Ba2Zn2In (#12) | ML-DFT-r2SCAN | highest plasma frequency ω_p in any direction 2.74 eV
Sr2AlGeP (#11), cobalt at the strontium position (Co_{Sr}) | ML-r2SCAN+rVV10 with HSE06 band edges (remark: further charges may be stable) | charge-state transition level (+/0) under the CBM 0.69 eV
CoAl(110) on a B-type pentoxide-structured Nb2O5(111) substrate | ML-r2SCAN+rVV10 | interface spacing 1.37 Å
Ca3Pt8Ga (#160) | ML-DFT-r2SCAN | imaginary dielectric function ε_2 (interband only) at 1.25 eV 28.7
Ca2UO2(PO4)2 (#2), neutral vacant oxygen site (Va_{O}), O-rich | ML-DFT-r2SCAN | ΔM_tot 1.92 Bohr magnetons
Ba4Y2RuAsO12 (C2/m), at 300 K | ML-DFT-r2SCAN | median relaxation time τ of the heat carriers 5.6 ps
ScInAuSi2 (R-3m) | ML-DFT-r2SCAN | Debye temperature (Θ_D) 287 K
V4PdSi2 (#5) | ML-DFT-r2SCAN | ρ 6.46 g cm⁻³